ML estimates (not calculations):

When NbVAg6GeS12 (Pc) is calculated with ML-r²SCAN+rVV10 and r²SCAN, the largest longitudinal e is 0.29 C/m².
We ran ML-r2SCAN on Cr2(PO4)Cl (Pna21) and found that its largest longitudinal e is 0.48 C/m².
We ran ML-r2SCAN on Ac2Si2O7 (P1) and found that its largest longitudinal e is 0.42 C/m².
We ran ML-r2SCAN on CdBe3S4 (R3m) and found that its largest longitudinal e is 0.20 C/m².
When BaCaNiWO6 (Pc) is calculated with ML-r²SCAN+U and HSE06, the largest longitudinal e is 0.41 C/m².
When SrAgAuGeS4 (C2) is calculated with ML-r²SCAN+rVV10 and r²SCAN, the largest longitudinal e is 0.44 C/m².
When CsSmGeSe4 (P2_12_12_1) is calculated with ML-r2SCAN, the largest longitudinal e is 0.02 C/m².
We ran ML-r²SCAN+rVV10 and r²SCAN on Mg2Ge2As3P (C2) and found that its largest longitudinal e is 0.11 C/m².